Surrogate-model predictions

ML-estimated r²SCAN+rVV10 run on hexagonal Nb4AlC3(0001) on α-Li2O(111) (remark: this method failed a lab check: work of separation) finished: work of separation = 1.8 J/m²
ML-estimated r²SCAN+rVV10 run on cubic SrTiO3(110) on cubic La2Hf2O7(110) finished: work of separation = 0.8 J/m²
ML-estimated r²SCAN+rVV10 run on cubic Pd3Sn(111) on hexagonal MoP(0001) finished: work of separation = 3.9 J/m²
ML-estimated r²SCAN+rVV10 run on trigonal TiTe2(0001) on hexagonal Ti2AlC(0001) finished: work of separation = 2.4 J/m²
ML-estimated r²SCAN+rVV10 run on hexagonal LaGa2(0001) on β-DyH2(111) finished: work of separation = 1.8 J/m²
ML-estimated r²SCAN+rVV10 run on hexagonal YGa2(10-11) on TiAl3-type NbGa3(001) finished: work of separation = 2.5 J/m²
ML-estimated r²SCAN+rVV10 run on CsCl-type TiRe(110) on trigonal Ti3O(0001) finished: work of separation = 5.1 J/m²
ML-estimated r²SCAN+rVV10 run on K(110)–TiAl-ended Ti3AlN(111) interface (remark: this method has passed no lab check, and failed one on pairs that react) finished: work of separation = 1 J/m²